According to ML-r²SCAN+rVV10, 1L WSSe (Se side down) supported on RhTe$_{2}$ has an unrelaxed interfacial cleavage energy of 0.31 J m-2.